These calculated values have been blurred a little, so none is exact

Within approximate HSE06, a defect pair of a Hf-on-Al substitution and a native O interstitial (Hf_{Al}–O_{i}) in alpha-aluminum(III) oxide is found to have an association energy (Hf_{Al}^{+1} + O_{i}^{-2} -> (Hf_{Al}–O_{i})^{-1}, positive = bound) of 2.09 eV.

Within approximate HSE06, Ga on Hf's site next to Ti on Hf's site in HfZrO4 [Pc] (an ordered alloy) (remark: the host may rearrange around Ga_Hf–Ti_Hf(+1); the host may rearrange around Ga_Hf(+1)) is found to have an association energy (Ga_{Hf}^{+1} + Ti_{Hf}^{0} -> (Ga_{Hf}–Ti_{Hf})^{+1}, positive = bound) of 0.63 eV.

A defect pair of a Ca-on-Ga substitution and a Mn-on-Ga substitution (CaGa–MnGa) in α-gallium mononitride was studied in approximate HSE06, where its association energy (Ca_{Ga}^{0} + Mn_{Ga}^{+1} -> (Ca_{Ga}–Mn_{Ga})^{+1}, positive = bound) equals 0.95 eV.

Within approximate HSE06, a defect pair of a C-on-O substitution and a Ge-on-Ga substitution (CO–GeGa) in β-gallium sesquioxide is found to have an association energy (C_{O}^{-2} + Ge_{Ga}^{+1} -> (C_{O}–Ge_{Ga})^{-1}, positive = bound) of 1.56 eV.

A defect pair of an O vacancy defect and interstitial H (v_{O}–H_{i}) in indium gallium zinc oxide [P2/m] (long-range-ordered alloy) was studied in approximate HSE06 (remark: v_O–H_i(+3) may not be converged), where its association energy (Fermi level in the middle of the gap, positive = bound) equals -0.14 eV.

A defect pair of a P-on-Si substitution and a Sn-on-Si substitution (PSi–SnSi) in alpha-quartz silicon(IV) oxide [P3221] was studied in approximate HSE06, where its association energy (P_{Si}^{+1} + Sn_{Si}^{0} -> (P_{Si}–Sn_{Si})^{+1}, positive = bound) equals -0.06 eV.

Within approximate HSE06, interstitial F next to interstitial H in bixbyite In2O3 [Ia-3] (remark: F_i can rearrange into a lower defect) is found to have an association energy (F_{i}^{-1} + H_{i}^{+1} -> (F_{i}–H_{i})^{0}, positive = bound) of 0.66 eV.

C on S's site next to Nb on Mo's site in 2H-MoS2 [P63/mmc] was studied in approximate HSE06, where its association energy (Fermi level in the middle of the gap, positive = bound) equals 0 eV.

Within approximate HSE06, Al on Mg's site next to Na on Mg's site in MgO [Fm-3m] is found to have an association energy (neutral defects, positive = bound) of 6.25 eV.

A defect pair of a N-on-O substitution and a Sn vacancy defect (NO–VSn) in α-tin(II) oxide was studied in approximate HSE06, where its association energy (neutral defects, positive = bound) equals -0.96 eV.

A defect pair of S on a lattice site and a monovacancy (SC–VC) in carbon [Fd-3m] was studied in approximate HSE06, where its association energy (S_{C}^{+1} + v_{C}^{-1} -> (S_{C}–v_{C})^{0}, positive = bound) equals 8.93 eV.

Cu on Ga's site next to Te on As's site in zinc-blende GaAs [F-43m] was studied in approximate HSE06, where its association energy (Fermi level at the conduction band minimum, positive = bound) equals 0.54 eV.